Estimates only: a machine-learned model predicted what each named method would give, and no value below is a calculation or measurement. Some random noise has been added.

Within ML-HSE06, the defect-pair binding energy (all species neutral, positive for attraction) for the H_Si substitutional defect with N occupying one Si site as its nearest neighbour in SiGe (F-43m) comes to 1.4 eV.
Modelling the interface between W(110) and TiC(001) (rock salt structure) containing N impurities at 9.5e14 cm⁻² (remark: not checked against measurements) with ML-r2SCAN, one finds that the relaxed separation work is 1.9 J/m².
The ML-r2SCAN+rVV10 work of separation (relaxed, with the impurity staying on whichever surface gives the lower energy) for the NiAl(110)/CoSi2(111) (fluorite structure) stack with B at 0.12 monolayer coverage between the layers (remark: this method has passed no lab check, and failed one on pairs that react) is 3.0 J/m².
With the ML-HSE06 functional, the complex binding energy (sum of the two neutral formation energies minus that of the neutral pair) for F occupying one P site as a nearest neighbour of an interstitial F atom in InP (F-43m) works out to 2.9 eV.
Q: What is the ML-HSE06 defect-pair binding energy for an extra Zr atom between lattice sites and the Fe-on-Si substitution on neighbouring sites in Si (remark: all defects neutral)? A: 2.45 eV.
With ML-HSE06, the pairwise binding energy for a single Mg atom replacing Hf and F substituting for O in adjacent positions in the HfSiO4 (I41/amd) lattice (remark: all defects neutral) is about 6.77 eV.
For reference, the ML-r2SCAN relaxed work of separation for TiAl(101) in contact with HfO2(210) (polar orthorhombic hafnia structure) across an interface containing 1.1e15 Mn atoms per square centimetre (remark: not checked against measurements) is 1.7 J/m².
